Machine-learning estimates, not calculations

We ran estimated HSE06 on Mg substituting for Si adjacent to interstitial Be in quartz (SiO2) in P3221 (remark: shallow levels aren't counted) and found that its transition level for -1/-2 relative to the VBM is 6.65 eV.
When a titanium atom occupying an indium site beside calcium substituting for gallium in crystalline InGaZnO4, with Ga and Zn ordered in rows is calculated with ML-estimated HSE06, the binding energy (positive if they attract) (between neutral defects) is 2.95 eV.
We ran ML-predicted HSE06 on a Li_i interstitial beside a Li_i interstitial in monoclinic HfO2 in P21/c and found that its binding energy evaluated at mid-gap is -0.1 eV.
We ran ML-predicted HSE06 on a complex of substitutional In on the Ga site and Y occupying one Ga site at nearest-neighbour separation in zinc-blende GaAs in F-43m and found that its complex binding energy, In_Ga(0) + Y_Ga(0) → In_Ga–Y_Ga(0) is -0.03 eV.
When a complex of a Mg atom occupying a C site and a Cl_i interstitial in 4H-SiC is calculated with ML-HSE06, the binding energy (positive if they attract) (Fermi level at the conduction band's bottom) is 0.56 eV.
When the nearest-neighbour configuration of interstitial H and an interstitial Fe atom in silicon is calculated with ML-predicted HSE06 (remark: shallow levels aren't counted), the ε(+1/0) referenced to the valence band edge is 0.05 eV.
When Ge in interstitial configuration carrying total charge +2 in YF3 in Pnma (orthorhombic) is calculated with ML-estimated HSE06, the migration barrier is 1.49 eV.
When the N_O substitutional defect as a nearest neighbour of an extra C atom between lattice sites in theta-Al2O3 in C2/m is calculated with estimated HSE06 (remark: shallow levels aren't counted), the thermodynamic +1/0 level above the valence band is 3.42 eV.
When a nearest-neighbor pair of Ca substituting for Sn and Al on the Sn site in rutile SnO2 is calculated with ML-estimated HSE06 (remark: shallow levels aren't counted), the 0/-1 thermodynamic level (from VBM) is 1.03 eV.
When I migration by the vacancy mechanism in TiO2 in I41/amd (anatase, on O's site, paired with a vacancy of O, charge +3) is calculated with ML-estimated r2SCAN, the migration barrier is 2.3 eV.
We ran ML-predicted HSE06 on Ga on N's site next to Ge on B's site in hexagonal BN (remark: shallow levels aren't counted) and found that its 0/-1 transition level relative to the CBM (downward) is 2.17 eV.
When a nearest-neighbor pair of a Cl atom at an interstitial site and a Be atom at an interstitial site in zinc-blende GaP in F-43m is calculated with ML-estimated HSE06 (remark: shallow levels aren't counted), the E(+3/+1) − E_VBM is 0.27 eV.